YMo on top of a-ZrO2 was studied in ML-r²SCAN (remark: a learned potential made the glass), where its unrelaxed W_sep equals 3.9 J/m².

Within ML-r²SCAN, Nb7Rh6P8 (Pm) is found to have a formation enthalpy of -0.9 eV per atom.

Within ML-r²SCAN, NiGa on ZnO(0001) is found to have an interfacial energy per unit area (γ_int) of 1.1 J/m².

AuGa2 in contact with GaP (110) was studied in ML-r²SCAN, where its interfacial energy per unit area (γ_int) equals 0.9 J/m².

Within ML-HSE06, I vacancy in LaOI (P4/nmm) (remark: further charges may be stable) is found to have a (0/-1) level relative to the valence band maximum of 4.3 eV.

18.5Al2O3-35.8MgO-31.8SiO2-13.9Y2O3 glass (mol%) was studied in ML-r²SCAN (remark: a learned potential made the glass), where its formation energy per atom equals -3.2 eV per atom.

Within ML-r²SCAN, a (0001)-oriented surface of Y3Na2N2 (R-3m) is found to have a specific surface energy of 0.3 J/m².

P incorporated on the S sublattice (P(S)) in GaS (R-3m) (growth conditions giving the lowest defect formation energy) was studied in ML-r2SCAN+rVV10 with HSE06 band edges (remark: further charges may be stable), where its formation energy with the Fermi level at midgap equals 0.7 eV.

Within ML-r²SCAN, CaY6HfAg5Sb3 (P21/c) is found to have a bulk modulus K of 68 GPa.

Within ML-r2SCAN+U, a neutral Ge vacancy in Ag2Ca6Co8H3Ge15BO45 (P1) (Ge-rich) is found to have a defect formation energy of 1.7 eV.

ordered KMoI1.5Br3Cl1.5 (P2) was studied in ML-HSE06, where its estimated band gap equals 0.8 eV.

cubic Ca3BiN (100) covered by hexagonal AlN (10-10) was studied in ML-r2SCAN+rVV10 with HSE06 band edges, where its E_v(film) - E_v(substrate) equals -3.5 eV.

NaPbF3 (R3c) was studied in ML-r²SCAN, where its effective mass (holes) equals 5 m₀.

amorphous Y50Si35Al15 oxynitride with 35% N was studied in ML-r²SCAN (remark: a learned potential made the glass), where its formation energy per atom equals -2.7 eV per atom.

Within ML-HSE06, Al on Zn's site in Zn5SeS4 (I-4m2) (remark: further charges may be stable) is found to have a (+1/0) level relative to the valence band maximum of 3.1 eV.

The (001) surface of ScNb4C4 (I4/m) was studied in an ML model of the study of adsorption in HSE06 (starting from r2SCAN's structures), where its ΔE_H* (HSE06) equals -0.9 eV.